Compound	Symmetry	System	Functional	Remark	Result
Mg2ZnSe2S	Cmc21	Al_{Mg}, growth conditions most conducive to defect formation	ML-r2SCAN with HSE06 band edges	further charges may be stable	formation energy with Fermi level in mid gap -0.40 eV
SrSe	Fm-3m	P on Se's site, in the growth that favours it most	ML-r2SCAN+rVV10 with HSE06 band edges	further charges may be stable	formation energy with Fermi level in mid gap 0.77 eV
rubidium gold phosphide RbAuP	Cmce	Vac_{P}, growth conditions most conducive to defect formation	ML-r2SCAN with HSE06 band edges	further charges may be stable	formation energy with Fermi level in mid gap 1.30 eV
Cd2Ge2As3P	C2	C_{P}, growth conditions most conducive to defect formation	ML-r2SCAN+rVV10 with HSE06 band edges	further charges may be stable	formation energy with Fermi level in mid gap 2.37 eV
luzonite-type InGa3As4	-	Si_{Ga}	an ML model of the study of a defect (r2SCAN, against HSE06's band edges)	further charges may be stable	defect's formation energy in mid-gap, under the growth that favours it 0.15 eV
copper hafnium oxide CuHfO3	I4/m	Bi_{Hf}	an ML model of the study of a defect (r2SCAN, against HSE06's band edges, with one trapped carrier's self-interaction removed)	further charges may be stable	defect's formation energy in mid-gap, under the growth that favours it 1.60 eV
Zr2SeS3	C2/m	F_{Se}, growth conditions most conducive to defect formation	ML-r2SCAN+rVV10 with HSE06 band edges	further charges may be stable	formation energy with Fermi level in mid gap 0.23 eV
YBiAl2O6	Pmc21	interstitial Eu	an ML model of the study of a defect (r2SCAN, against HSE06's band edges, with one trapped carrier's self-interaction removed)	further charges may be stable	defect's formation energy in mid-gap, under the growth that favours it 5.33 eV
Sr2HgTe2	P4/nmm	Se on Te's site, in the growth that favours it most	ML-r2SCAN with HSE06 band edges	further charges may be stable	formation energy with Fermi level in mid gap 0.20 eV
LiIn5S8	F-43m	P on S's site	an ML model of the study of a defect (r2SCAN, against HSE06's band edges)	further charges may be stable	defect's formation energy in mid-gap, under the growth that favours it 1.26 eV
ScSe2	C2/m	As on Se's site, in the growth that favours it most	ML-r2SCAN with HSE06 band edges	further charges may be stable	formation energy with Fermi level in mid gap 1.75 eV
LaTaO4	P21/c	B on O's site	an ML model of the study of a defect (r2SCAN, against HSE06's band edges)	further charges may be stable	defect's formation energy in mid-gap, under the growth that favours it 1.12 eV